At the ML-r2SCAN+rVV10 level, cadmium(II) iodide [P42/nmc] shows a volume per atom of 40.1 A^3/atom. At the ML-r2SCAN+rVV10 shifted to the HSE06 gap level, lead sesquioxide [Cmcm] shows a long-wavelength refractive index of 2.54.